These calculated values have been blurred a little, so none is exact.

Using approximate PBE0, we find that the binding energy (positive if they attract) (Ag_Zn(0) + Na_Zn(-1) → Ag_Zn–Na_Zn(-1)) for the Ag_{Zn}-Na_{Zn} complex in wurtzite ZnO (remark: a level of Na_Zn may be missing) is -0.15 eV.
Applied to interstitial copper (Cu_{i}) diffusion in zincblende GaSb (#216, 1+ charge state), approximate r²SCAN gives the migration barrier (in all three dimensions) as 0.19 eV.
For the binding energy (positive if they attract) (between neutral defects) of Be on Ga's site next to In on Ga's site in zinc-blende GaAs (F-43m), approximate HSE06 yields about 0.18 eV.
We consider the C_{O}-Ti_{Al} complex in alpha-Al2O3 (#167), for which the approximate PBE0 transition level above valence band (0/-1) is 4.13 eV.
Property: transition level above valence band (+1/0); system: the As_{Si}-V_{O} complex in α-quartz SiO2 (remark: the host may rearrange around As_Si–v_O(+1)); approximate HSE06 value: 4.71 eV.
The approximate r²SCAN value of the upper bound on the migration barrier (in all three dimensions) for interstitial phosphorus (P_{i}) diffusion in α-quartz SiO2 (#154, 1+ charge state) (remark: The lowest form's or the saddle's largest moves, in the smaller cell and then in HSE06, add up to over 0.8 Å, so HSE06's value is less sure) is about 1.1 eV.
Q: What is the approximate r²SCAN segregation energy (from the interior of AlAs) for interfacial In occupying Al or Ga lattice sites in the AlAs/GaAs(001) heterostructure (1.56·10¹⁴ at./cm²)? A: 0.02 eV.
This section concerns Se in place of As or P at the interface of In0.5Ga0.5P on GaAs(001) (1.56×10¹⁴ per cm²), whose segregation energy (from the interior of GaAs) in approximate HSE06 is -0.1 eV.
